A fitted model's guesses for known or invented materials (not calculations).

Ge₆OCl (space group R3̄) was studied in ML-r2SCAN, where its estimated VBM–CBM gap equals 0.06 eV.